Estimates for ideal, clean interfaces

compound; theory; remark; work of separation [J/m2]
Fd-3m ZrMo2 (100) on Pnma dicalcium germanide (001); surrogate r2SCAN+rVV10; this method failed a lab check: work of separation; 2.1
P63/m Ti3Se4(10-10) on Ia-3d Y3Al5O12(110); surrogate r2SCAN+rVV10; this method failed a lab check: work of separation; 2
P6_3/mcm Hf5Si3 (10-11) on R-3m RbTbS2 (10-14); surrogate r2SCAN+rVV10; this method failed a lab check: work of separation; 1.5
Im-3m lithium (111) on P-3m1 erbium oxyselenide (0001); surrogate r2SCAN+rVV10; this method failed a lab check: work of separation; 1.3
P4/mmm FeNi (101) on F-43m indium arsenide (111)A; surrogate r2SCAN+rVV10; this method failed a lab check: work of separation; 2
P41212 SiO2(101) on R-3m CdCl2(0001); surrogate r2SCAN+rVV10; -; 1.2
Pm-3m PdCu3(111) on P-31m Ta2N(0001); surrogate r2SCAN+rVV10; -; 4.6
C2/m manganese phosphorus trisulfide (001) on F-43m indium phosphide (110); surrogate r2SCAN+rVV10; -; 0.2
I4/mcm dihafnium silicide (001) on Im-3m tungsten (100); surrogate r2SCAN+rVV10; -; 6
I4/mcm CoSn2(110) on F-43m InSb(111)A; surrogate r2SCAN+rVV10; this method failed a lab check: work of separation; 1.5
Cmcm ScGe2(010) on Cmcm Fe3Al2Si4(010); surrogate r2SCAN+rVV10; -; 3
I4/mmm MoSi2(001) on P6222 TaGe2(0001); surrogate r2SCAN+rVV10; -; 2.8
Pm-3m HoRh(100) on Fm-3m RbBr(110); surrogate r2SCAN+rVV10; this method failed a lab check: work of separation; 0.6
Cd(0001) on LaPO4(001) (monazite structure); surrogate r2SCAN+rVV10; this method failed a lab check: a work of adhesion's change between two substrates; 0.4
P63/mcm Zr5Al3C(10-10) on Fm-3m Pd(100); surrogate r2SCAN+rVV10; -; 5.1
P6_3/mmc indium monoselenide (0001) on P6_3/mmc molybdenum diselenide (0001); surrogate r2SCAN+rVV10; -; 0.3